The following values are all machine-learning estimates of the named functional's results, rather than calculations or measurements. Some random noise has been added.

Surrogate DFT-r2SCAN predicts the relaxed interfacial work of separation for osmium (0001) bonded to gallium oxide (100) (β-gallia structure) with oxygen impurities at 1.9e14 cm⁻² in between (remark: not checked against measurements) to be 0.29 J m-2.
Density functional theory with surrogate DFT-r2SCAN puts the impurity-modified work of separation for silver (111) on nickel germanide (111) (MnP structure) with fluorine at a coverage of 2/3 ML trapped beneath the film (remark: not checked against measurements) at 0.6 J m-2.
Going by surrogate r2SCAN+rVV10, the film-substrate work of separation (including relaxation, with the impurity remaining on the surface where it is more stable) for the osmium (0001)/B-ended scandium diboride (0001) (aluminium diboride structure) boundary decorated with 3.3 atoms of sulfur per square nanometre (remark: this method has passed no lab check, and failed one on pairs that react) should be 1.9 J m-2.
Here the relaxed interfacial work of separation for silicon carbide (110) (zinc blende structure) covered first with 1.0e15 atoms/cm² of aluminum and then with cadmium (0001) (remark: not checked against measurements) is given by surrogate DFT-r2SCAN as 0.88 J m-2.
Applied to the silver (111)-on-ruthenium dioxide (110) (rutile structure) interface carrying 0.93 ML of oxygen (remark: this method has passed no lab check, and failed one on pairs that react), surrogate r2SCAN+rVV10 gives the relaxed work of adhesion as about 1.7 J m-2.
With exchange and correlation described by surrogate r2SCAN+rVV10, the relaxed work of separation for an overlayer of niobium (110) on dimolybdenum carbide (111) (ζ-Fe2N structure) with 1.0e15 hydrogen atoms per square centimetre at the buried interface (remark: this method has passed no lab check, and failed one on pairs that react) is about 3.2 J m-2.
Applied to a layer of aluminum (001) on a substrate of zirconia (100) (polar orthorhombic hafnia structure) with 1 ML of chlorine sandwiched between them (remark: this method failed a lab check: a work of adhesion's change between two substrates), surrogate r2SCAN+rVV10 gives the work of separation (relaxed separated slabs minus the joined interface, per unit area, with the impurity on its preferred side) as 0.8 J m-2.
The predicted relaxed adhesion energy (work per area to split the interface, minimized over which surface keeps the impurity) for indium (101) on nickel monosilicide (011) (MnP structure) with carbon impurities at 5.0e14 cm⁻² between them (remark: this method has passed no lab check, and failed one on pairs that react), using surrogate r2SCAN+rVV10, is 1.3 J m-2.
Within the surrogate r2SCAN+rVV10 approximation, the work of separation (relaxed separated slabs minus the joined interface, per unit area, with the impurity on its preferred side) for the iridium (001)/alumina (100) (β-gallia structure) stack with sulfur at 3/4 monolayer coverage between the layers (remark: this method failed a lab check: a work of adhesion's change between two substrates) takes the value about 0.59 J m-2.
Density functional theory with surrogate r2SCAN+rVV10 puts the relaxed separation energy per unit area for the silver (111)/palladium silicide (11-21) (Fe2P structure) junction incorporating hydrogen at 0.40 monolayer coverage (remark: this method has passed no lab check, and failed one on pairs that react) at 2.04 J m-2.
Checked the surrogate DFT-r2SCAN relaxed separation work (lower of the values for leaving the impurity on the film or on the substrate) for O-ended PtCoO<sub>2</sub> (0001) (delafossite structure) covered first with chlorine at an areal density of 6.3 nm^-2 and then with platinum (111) (remark: not checked against measurements) and got about 0.1 J m-2.
Note that the surrogate r2SCAN+rVV10 relaxed separation work for silver (111) bonded to palladium silicide (11-21) (Fe2P structure) with 0.40 ML of hydrogen in between (remark: this method has passed no lab check, and failed one on pairs that react) is 2.05 J m-2.
For reference, the surrogate r2SCAN+rVV10 relaxed separation energy per unit area for a layer of silver (111) on a substrate of tantalum pentoxide (100) (B-type pentoxide structure) with 1.2e15 sulfur atoms per square centimetre sandwiched between them (remark: this method failed a lab check: a work of adhesion's change between two substrates) is 0.5 J m-2.
According to surrogate DFT-r2SCAN, the relaxed work of separation (impurity left on the energetically preferred surface) for the niobium (110)/Zr-ended calcium zirconate (010) (orthorhombic perovskite structure) stack with carbon at 11.7 atoms per nm² between the layers (remark: not checked against measurements) equals 1.16 J m-2.
The entry for a layer of rhodium (111) on a substrate of Sr-ended strontium hafnate (101) (orthorhombic perovskite structure) with 9.0e14 silicon atoms per square centimetre sandwiched between them (remark: this method failed a lab check: a work of adhesion's change between two substrates) records the surrogate r2SCAN+rVV10 relaxed film-substrate work of separation as 1.8 J m-2.
